Please note that all values here are machine-learned estimates of the indicated method's results, not actual calculations or measurements. Some random noise has been added.

ML-predicted HSE06 puts the association energy (energy released on pairing, with all species neutral) for the Nb_W substitutional defect in the first coordination shell of one Hf atom in place of a host W atom in monolayer WS2 at about 0.77 eV.
The short answer is that the ML-predicted HSE06 pair binding energy for the first-neighbour pair formed by Sn at a site normally held by W and a single C interstitial in bulk 2H-WSe2 (remark: all defects neutral) is 0.88 eV.
In the ML-predicted HSE06 description of Fe on the Ge sublattice in the first coordination shell of the V_Ge defect in GeO2 (P3121), the neutral-state binding energy is 3.15 eV.
Question: For the nearest-neighbour pair of interstitial F and Mn at a site normally held by Zn in crystalline InGaZnO4, with Ga and Zn ordered in rows (remark: all defects neutral), what is the pairwise binding energy in ML-predicted HSE06? Answer: 3.5 eV.
In this work, the defect-pair binding energy for substitutional Ge on the Si site in the first coordination shell of the C_N substitutional defect in β-Si3N4 (remark: all defects neutral) at the ML-predicted HSE06 level is 0.48 eV.
Using ML-predicted HSE06, we find that the binding energy for the 1NN complex of Na on the Zr sublattice with a single N atom replacing O in zircon, ZrSiO4 (remark: all defects neutral) is 1.2 eV.
